Task: estimate the ML-DFT-r2SCAN result for (BiH3)(H2Te)7(Bi4Te4)4 [P1].
Answer: high-frequency dielectric constant ε∞ (r2SCAN) 14.2

Q: What does ML-DFT-r2SCAN give for CaSi2Se5 [Cmce]?
A: The high-frequency dielectric constant ε∞ (r2SCAN) is 5.44.

Task: estimate the ML-DFT-HSE06 result for monoclinic Rb6Na2TeMo3O16 [P21].
Answer: optical dielectric constant 2.65

Task: estimate the ML-DFT-HSE06 result for ZrSn2SiO6 [R3m].
Answer: optical dielectric constant 4.89

Task: estimate the ML-DFT-HSE06 result for monoclinic Ag3Al7ScAs3O21 [P21].
Answer: optical dielectric constant 3.26

Q: What does ML-DFT-HSE06 give for Ca2MoZrO6 [P21/c]?
A: The optical dielectric constant is 4.73.

Task: estimate the ML-DFT-r2SCAN result for tetragonal SnCd3Ca4Na6F22 [P4/mcc].
Answer: high-frequency dielectric constant ε∞ (r2SCAN) 2.30

Q: What does ML-r2SCAN and r2SCAN+rVV10 give for monoclinic Tl3PuYTbS6 [P2/m]?
A: The optical dielectric constant is 6.72.

Task: estimate the ML-DFT-r2SCAN result for orthorhombic HgGeO3 [Pnma].
Answer: optical dielectric constant 5.82

Q: What does ML-DFT-r2SCAN give for tetragonal Ga2BaAs2O7 [I-4]?
A: The optical dielectric constant is 3.08.

Task: estimate the ML-DFT-HSE06 result for monoclinic HfTiO4 [P21/c].
Answer: optical dielectric constant 5.02

Task: estimate the ML-DFT-HSE06 result for rhombohedral Rb2MgSi2O6 [R-3m].
Answer: optical dielectric constant 2.69

Task: estimate the ML-DFT-r2SCAN result for cubic Ba4NaB3Sb6 [Im-3m].
Answer: optical dielectric constant 9.4

Q: What does ML-DFT-r2SCAN give for orthorhombic CaRbI3 [Cmcm]?
A: The high-frequency dielectric constant ε∞ (r2SCAN) is 3.27.

Q: What does ML-r2SCAN+U+rVV10 and PBEsol+U give for orthorhombic SnCdK2I3Br3 [Pnma]?
A: The optical dielectric constant is 4.39.

Q: What does ML-DFT-HSE06 give for tetragonal CuZnSF [P4/nmm]?
A: The optical dielectric constant is 4.96.

Task: estimate the ML-DFT-r2SCAN result for monoclinic Ca2Na3PN4 [P21].
Answer: high-frequency dielectric constant ε∞ (r2SCAN) 4.23

Q: What does ML-DFT-HSE06 give for monoclinic InGeAsS [P21/m]?
A: The optical dielectric constant is 9.1.

Task: estimate the ML-DFT-r2SCAN result for triclinic Ga5Sb5Te3O2 [P1].
Answer: high-frequency dielectric constant ε∞ (r2SCAN) 11.1

Task: estimate the ML-DFT-r2SCAN result for Sr3Ga4Si13Pb2O37 [Fdd2].
Answer: optical dielectric constant 2.84

Task: estimate the ML-DFT-r2SCAN result for orthorhombic SnGd2CaO6 [Pmc21].
Answer: high-frequency dielectric constant ε∞ (r2SCAN) 4.11

Q: What does ML-DFT-r2SCAN give for triclinic CuRbSiS3 [P1]?
A: The high-frequency dielectric constant ε∞ (r2SCAN) is 4.20.

Q: What does ML-DFT-HSE06 give for orthorhombic V9O6F22 [Cmce]?
A: The optical dielectric constant is 3.30.

Q: What does ML-DFT-HSE06 give for triclinic RuCu2Co2F15 [P-1]?
A: The optical dielectric constant is 3.11.

Q: What does ML-r2SCAN+U and HSE06 give for tetragonal SnMnGeO5 [P4/mmm]?
A: The optical dielectric constant is 3.65.

Q: What does ML-DFT-HSE06 give for Cs2Rb6Be2SbP3 [R-3m]?
A: The optical dielectric constant is 4.48.

Task: estimate the ML-DFT-HSE06 result for monoclinic B3O3N [C2].
Answer: optical dielectric constant 2.77

Q: What does ML-DFT-HSE06 give for tetragonal Li4K2O3 [I4/mmm]?
A: The optical dielectric constant is 2.72.

Q: What does ML-r2SCAN+U and HSE06 give for YScIn6O12 [P-1]?
A: The optical dielectric constant is 3.99.

Task: estimate the ML-r2SCAN and r2SCAN+rVV10 result for SrHgSnS4 [Ama2].
Answer: optical dielectric constant 5.65

Q: What does ML-DFT-HSE06 give for AgTc2FeF11 [C2/m]?
A: The optical dielectric constant is 2.70.

Q: What does ML-DFT-r2SCAN give for orthorhombic SnCaBa [Pnma]?
A: The optical dielectric constant is 14.4.